These calculated values have been blurred a little, so none is exact

Within approximate HSE06, In migration by the interstitial mechanism in HfO2 (Pca21) (polar orthorhombic, charge +3) (remark: r2SCAN's barrier changed by +0.53 eV from the smaller supercell to the larger, so it may not be converged in the cell's size) is found to have a diffusion barrier (along [0 0 1]) of 2.29 eV.

Within approximate HSE06, the O vacancy directly beside Mg occupying one Si site in α-quartz SiO2 is found to have a ε(0/-1) − E_V of 5.04 eV.

Within approximate HSE06, a nearest-neighbor pair of an oxygen vacancy and a vacancy on the aluminum site in theta-Al2O3 (C2/m) is found to have a charge transition level (-1/-2) below the conduction band minimum of 0.64 eV.

Sc replacing a Si atom in 4H-SiC was studied in approximate HSE06, where its (0/-1) level measured from the valence band maximum equals 0.26 eV.

Within approximate HSE06, N replacing a Ge atom paired with a Sb_Ge substitution in germanium is found to have a binding energy with the Fermi level at the valence band's top of 0.25 eV.

Within approximate HSE06, the Ti-on-Zr substitution paired with one Si atom in place of a host Zr atom at nearest-neighbour distance in monoclinic ZrO2 (P21/c) (remark: the host may rearrange around Si_Zr–Ti_Zr(+2)) is found to have an energy of the +2/+1 transition above the valence band top of 0.4 eV.

Within approximate r2SCAN, Sn_int, q = +2 in CaF2 (fluorite-type) (remark: r2SCAN's barrier changed by -0.37 eV from the smaller supercell to the larger, so it may not be converged in the cell's size) is found to have a kinetic barrier to long-range diffusion (in all three dimensions) of 2.64 eV.

La migration by the interstitial mechanism in CdTe (F-43m) (zinc-blende, charge +3) was studied in approximate r2SCAN (remark: The lowest form's or the saddle's largest moves, in the smaller cell and then in HSE06, add up to over 0.8 Å, so HSE06's value is less sure), where its migration barrier (in all three dimensions) equals 1.35 eV.